At the ML model of a learned potential level, Si–Ta–Ti–O glass (25 at.% Si, 5.2 at.% Ta, 2.3 at.% Ti and 67.5 at.% O) shows a density of 3.00 g/cm³.

According to an ML model of a learned potential, La–Si–Ti–O glass (16.2 at.% La, 15.9 at.% Si, 4 at.% Ti and 64 at.% O) has a density of 4.48 g/cm³.

According to an ML model of a learned potential, amorphous Si38Al31Ta21Y10 oxide has a density of 3.88 g/cm³.

At the ML model of a learned potential level, amorphous As49La34Al17 oxide shows a density of 4.62 g/cm³.

At the ML model of a learned potential level, Si–Ta–Y–Al–O glass (12.2 at.% Si, 8.8 at.% Ta, 7.8 at.% Y, 5.1 at.% Al and 66 at.% O) shows a density of 4.56 g/cm³.

According to an ML model of a learned potential, GeSbTeSe glass (atomic ratio Ge:Sb:Te:Se = 43:12:12:33) has a density of 5.01 g/cm³.

According to an ML model of a learned potential, La–Si–Y–O glass (16.8 at.% La, 13.4 at.% Si, 7.1 at.% Y and 62.7 at.% O) has a density of 4.91 g/cm³.

According to an ML model of a learned potential, Al–Sr–Si–O glass (22.6 at.% Al, 11.9 at.% Sr, 6.6 at.% Si and 58.9 at.% O) has a density of 3.28 g/cm³.